Estimates for ideal, clean interfaces

compound & functional & remark & result \\
\hline
interface between CuAu (101) and ilmenite-structured ZnTiO₃ (101̄4) & ML-predicted r²SCAN+rVV10 & this method failed a lab check: a work of adhesion's change between two substrates & work of interfacial separation per unit area 1 J/m^2 \\
α-Al (100)/tetragonal SrNb₄O₆ (001) interface & ML-predicted r²SCAN+rVV10 & - & interface separation energy 1 J/m^2 \\
Fm-3m TiC(100) on Pm-3m LaSn3(110) & ML-predicted r²SCAN+rVV10 & - & interface separation energy 1.4 J/m^2 \\
Pm-3m CuAu3(111) on P63/mmc Hf3Al3C5(0001) & ML-predicted r²SCAN+rVV10 & - & interface separation energy 3.2 J/m^2 \\